# Predictions of a model fitted to DFT for real and hypothetical materials (not simulated directly)

Q: What does ML-r2SCAN+U+rVV10 shifted to the HSE06 gap give for HgH2Cl2 (Cccm)?
A: The RI at 589 nm (along c) is 1.92.

Task: estimate the ML-r2SCAN shifted to the HSE06 gap result for BaHfF6 (Cmme).
Answer: RI at 589 nm (along c) 1.55

Task: estimate the ML-r2SCAN+rVV10 shifted to the HSE06 gap result for monoclinic Cs$_{2}$Ag$_{3}$Br$_{5}$ (#12).
Answer: RI at 589 nm (along c) 1.97

Q: What does ML-r2SCAN+U shifted to the HSE06 gap give for hexagonal Ni$_{2}$Hf$_{3}$O$_{8}$ (#186)?
A: The RI at 589 nm (along c) is 1.98.

Task: estimate the ML-r2SCAN shifted to the HSE06 gap result for orthorhombic ZnAlAsS (#29).
Answer: RI at 589 nm (along c) 2.76

Q: What does ML-r2SCAN+rVV10 shifted to the HSE06 gap give for tetragonal SrCdBiF (#129)?
A: The RI at 589 nm (along c) is 3.63.

Task: estimate the ML-r2SCAN+rVV10 shifted to the HSE06 gap result for orthorhombic MgCdTe$_{2}$ (#38).
Answer: RI at 589 nm (along c) 2.72

Task: estimate the ML-r2SCAN shifted to the HSE06 gap result for orthorhombic NaSrAlF$_{6}$ (#33).
Answer: RI at 589 nm (along c) 1.39

Q: What does ML-r2SCAN+rVV10 shifted to the HSE06 gap give for orthorhombic InZr$_{6}$CI$_{14}$ (#64)?
A: The RI at 589 nm (along c) is 2.96.

Task: estimate the ML-r2SCAN+U shifted to the HSE06 gap result for trigonal SrUNbO$_{6}$ (#163).
Answer: RI at 589 nm (along c) 1.87

Task: estimate the ML-r2SCAN+rVV10 shifted to the HSE06 gap result for triclinic MgAg$_{2}$SiTe$_{2}$S$_{2}$ (#2).
Answer: RI at 589 nm (along c) 2.87

Q: What does ML-r2SCAN shifted to the HSE06 gap give for trigonal RaBiRuO$_{6}$ (#149)?
A: The RI at 589 nm (along c) is 2.34.

Task: estimate the ML-r2SCAN shifted to the HSE06 gap result for triclinic Ba$_{2}$YCu$_{3}$O$_{6}$F (#2).
Answer: RI at 589 nm (along c) 1.98

Q: What does ML-r2SCAN+rVV10 shifted to the HSE06 gap give for orthorhombic ZnScBSe$_{3}$ (#63)?
A: The RI at 589 nm (along c) is 3.24.

Task: estimate the ML-r2SCAN shifted to the HSE06 gap + SOC result for Cs2NaTlSb2 (Ibam).
Answer: RI at 589 nm (along c) 3.29

Task: estimate the ML-r2SCAN+rVV10 shifted to the HSE06 gap result for tetragonal K$_{2}$Rb$_{4}$Th$_{3}$Br$_{15}$Cl$_{3}$ (#107).
Answer: RI at 589 nm (along c) 1.79

Task: estimate the ML-r2SCAN+U shifted to the HSE06 gap result for tetragonal Ba$_{3}$MnO$_{5}$ (#140).
Answer: RI at 589 nm (along c) 2.11

Q: What does ML-r2SCAN+rVV10 shifted to the HSE06 gap give for TlCuZnSiTe4 (I-4)?
A: The RI at 589 nm (along c) is 3.96.

Task: estimate the ML-r2SCAN+rVV10 shifted to the HSE06 gap result for tetragonal KTlIn$_{2}$Se$_{4}$ (#124).
Answer: RI at 589 nm (along c) 3.09

Task: estimate the ML-r2SCAN+rVV10 shifted to the HSE06 gap result for rhombohedral Na$_{3}$K$_{2}$AuSb$_{2}$ (#166).
Answer: RI at 589 nm (along c) 4.90

Task: estimate the ML-r2SCAN+rVV10 shifted to the HSE06 gap result for tetragonal MgSc$_{2}$Al$_{3}$GaN$_{6}$Cl$_{2}$ (#139).
Answer: RI at 589 nm (along c) 2.17

Q: What does ML-r2SCAN shifted to the HSE06 gap give for NaRa3Eu3Si6O20 (Immm)?
A: The RI at 589 nm (along c) is 1.71.

Q: What does ML-r2SCAN shifted to the HSE06 gap give for CaAl2C2 (I4/mmm)?
A: The RI at 589 nm (along c) is 3.16.

Q: What does ML-r2SCAN shifted to the HSE06 gap give for Mg3SeS2 (Cm)?
A: The RI at 589 nm (along c) is 2.08.